# Approximate values from a learned model

* monoclinic Y2RuO5 (C2/m, #12): ML-r2SCAN CBM effective mass 5.5 mₑ
* rhombohedral CsNaSiPb3Se7 (R3m, #160): ML-r²SCAN+rVV10 CBM effective mass 0.47 mₑ
* triclinic Ra2LuBiO6 (P1, #1): ML-r2SCAN CBM effective mass 0.45 mₑ
* Br11H16Cl2HgN4 (P-1): ML-r²SCAN+rVV10 CBM effective mass 3.7 mₑ
* rhombohedral NiMnSn2O6 (R-3, #148): ML-r²SCAN+U CBM effective mass 0.30 mₑ
* monoclinic TlScCl4 (P2/c, #13): ML-r²SCAN+rVV10 CBM effective mass 3.4 mₑ
* orthorhombic CsScSiS4 (P212121, #19): ML-r²SCAN+rVV10 CBM effective mass 2.76 mₑ
* rhombohedral Cs3SeTe2 (R-3c, #167): ML-r²SCAN+rVV10 CBM effective mass 0.78 mₑ
* orthorhombic C6H6NaFO4 (Cmcm, #63): ML-r²SCAN+rVV10 CBM effective mass 4.2 mₑ
* YV(CuO3)2 (R-3): ML-HSE06 with spin-orbit coupling where it matters, over all directions CBM effective mass 1.81 mₑ
* trigonal SrCu2RuH8 (P-3m1, #164): ML-r2SCAN CBM effective mass 0.61 mₑ
* monoclinic Ra6B15As4P2N13 (P21/c, #14): ML-r²SCAN+rVV10 CBM effective mass 0.61 mₑ
* orthorhombic KSrAsO4·8H2O (Amm2, #38): ML-r²SCAN+rVV10 CBM effective mass 0.54 mₑ
* trigonal SnYInCl6 (P-31c, #163): ML-r²SCAN+rVV10 CBM effective mass 1.59 mₑ
* Fr2LiAcF6 (P21): ML-r²SCAN+rVV10 CBM effective mass 0.46 mₑ
* Al3RhO6 (C2/c): ML-r2SCAN CBM effective mass 2.28 mₑ
* monoclinic Sr5CaTe6 (C2/m, #12): ML-r2SCAN CBM effective mass 0.36 mₑ
* tetragonal KNaCaP4O12 (P4/nbm, #125): ML-r²SCAN, without spin-orbit coupling, over all directions CBM effective mass 0.52 mₑ
* Rb2MgBr2Cl4 (I4/mmm): ML-r²SCAN+U+rVV10 CBM effective mass 0.75 mₑ
* monoclinic AlGa4PCO8 (C2/c, #15): ML-HSE06 with spin-orbit coupling where it matters, over all directions CBM effective mass 0.48 mₑ
* orthorhombic Al2CoCu4PbO8 (Imma, #74): ML-r2SCAN CBM effective mass 1.18 mₑ
* rhombohedral RaPH (R3m, #160): ML-r²SCAN+rVV10 CBM effective mass 0.42 mₑ
* Fr2PaF6 (P-3m1): ML-r2SCAN CBM effective mass 10.1 mₑ
* triclinic PaCdInAsS6 (P-1, #2): ML-r²SCAN+rVV10 CBM effective mass 4.3 mₑ